A fitted model's guesses (not first-principles results)

We ran ML-r2SCAN on RuAu on amorphous HfO2 (remark: a learned potential made the glass) and found that its rigid work of separation is 0.66 J/m2.
When a substitutional Sb impurity at the Li site (Sb_Li) in Mo3Li4S5 (space group P-1) is calculated with ML-r2SCAN with HSE06 band edges (remark: further charges may be stable), the (0/+) donor level above the valence band is 1.27 eV.